Compound, Space group, System, Functional, Remark, (0/−) thermodynamic transition level above the valence band edge [eV]
chalcopyrite MgGeAs2, -, As-on-Mg antisite, ML-HSE06 hybrid DFT, further charges may be stable, 1.19
Ag2MoO4, Pnma, missing O atom, ML-r2SCAN with HSE06 band edges, further charges may be stable, 2.65
PrY3S6, P21/m, S vacancy, ML-DD-RSH-CAM, further charges may be stable; 4f levels left out, 2.50
Tl2HfSe3, P21/m, N replacing Se, ML-HSE06 hybrid DFT, further charges may be stable, 0.00
CuSnF6, R-3, S replacing F, ML-r2SCAN with HSE06 band edges, further charges may be stable, 3.59
Sc6TeO12, R-3, Ge replacing O, ML-HSE06 hybrid DFT, further charges may be stable, 3.75
Zn2SnSiN4, Pmn21, Li replacing Zn, ML-r2SCAN with HSE06 band edges, further charges may be stable, 0.47
Ca6GaN5, P63/mcm, Mg replacing Ga, ML-r2SCAN with HSE06 band edges, further charges may be stable, 0.70
ZnGeO3, C2/c, Al on Ge's site, ML-HSE06 hybrid DFT, further charges may be stable, 0.86
AgGaO2, I-42d, Ga-on-O antisite, ML-HSE06 hybrid DFT, further charges may be stable, 1.77
Si, Cmcm, substitutional Ga dopant, ML-HSE06 hybrid DFT, further charges may be stable, 0.03
SrB4O7, Pmn21, Sc replacing O, ML-r2SCAN with HSE06 band edges, further charges may be stable, 5.18
Na4YbGe2Se6, C2, Yb-on-Ge antisite, ML-r2SCAN+rVV10 with HSE06 band edges, further charges may be stable, 0.98
BaTeF, C2/m, missing Ba atom, ML-r2SCAN with HSE06 band edges, further charges may be stable, 0.32
Cu2BAlSe2S2, C2, missing S atom, ML-HSE06 hybrid DFT, further charges may be stable, 1.62
Ba3Co(CN)3, P63/m, N vacancy, ML-HSE06 hybrid DFT, further charges may be stable, 1.06
Rb2CdCl4, I4/mmm, La replacing Cd, ML-DD-RSH-CAM, further charges may be stable, 6.19
C7H9N2NaO6, P-1, O-on-N antisite, ML-r2SCAN with HSE06 band edges, further charges may be stable, 2.73
CdSnF6, R-3, Cr on Sn's site, ML-r2SCAN with HSE06 band edges, further charges may be stable, 4.17
Ag3POSe3, Cm, Sb replacing Se, ML-r2SCAN with HSE06 band edges, further charges may be stable, 0.61
Ag2ZnSiS4, I-42m, Zn-on-Si antisite, ML-DD-RSH-CAM, further charges may be stable, 0.72
Ag3TaS4, P-43m, missing S atom, ML-HSE06 hybrid DFT, further charges may be stable, 2.73
MgZn7Te8, F-43m, missing Te atom, ML-HSE06 hybrid DFT, further charges may be stable, 1.72
LaBiCu2O2Se2, P4mm, C replacing O, ML-r2SCAN with HSE06 band edges, further charges may be stable, 0.38